{"compound": "Sr4N12Sb", "space_group": "R-3", "method": "ML-DFT-HSE06", "predicted band gap [eV]": 0.0}
{"compound": "Cd2SSe", "space_group": "I-42d", "method": "ML-DFT-HSE06", "predicted band gap [eV]": 1.8}
{"compound": "Zn4Ge3Se10", "space_group": "P2_12_12_1", "method": "ML-DFT-HSE06", "predicted band gap [eV]": 2.2}
{"compound": "BiF3", "space_group": "P63/m", "method": "ML-HSE06+D3", "predicted band gap [eV]": 6.7}